Estimates from a network trained on simulations for possibly hypothetical materials:

- TiAl(101) on Ca-ended CaSnO3(010) (orthorhombic perovskite structure): ML-r2SCAN+rVV10 with HSE06 band edges Φ<sub>Bn</sub> -0.05 eV
- amorphous As34Si28Zn25W13 oxide: ML-r2SCAN+rVV10 (remark: a learned potential made the glass) formation energy -2.09 eV/atom
- ZnS<sub>0.875</sub>Se<sub>0.125</sub>–Al<sub>0.75</sub>Ga<sub>0.25</sub>P heterointerface on a (110) Zn<sub>0.9375</sub>Cd<sub>0.0625</sub>S substrate: ML-HSE06 + SOC (remark: this method failed a lab check) E<sub>v</sub>(ZnS<sub>0.875</sub>Se<sub>0.125</sub>) - E<sub>v</sub>(Al<sub>0.75</sub>Ga<sub>0.25</sub>P) -0.72 eV
- Rb<sub>5</sub>SiP<sub>3</sub> in Pnma: ML-r2SCAN+rVV10 bulk elastic modulus 20.7 GPa
- Cd<sub>32</sub>IrTe<sub>31</sub> in P-43m: ML-r2SCAN+rVV10 formation energy from the elements -0.46 eV/atom
- Ti5Rh4Pt in P4/mmm: ML-r²SCAN shear modulus 64 GPa
- Ba<sub>3</sub>Y<sub>4</sub>O<sub>9</sub> in Pm-3: ML-r2SCANh (remark: without LO-TO splitting) highest phonon wavenumber at q = 0 (without LO–TO splitting) 681 cm^-1
- Tc<sub>3</sub>SnCl<sub>12</sub> in P321: ML-r2SCAN+rVV10 average electron effective mass 19.2 mₑ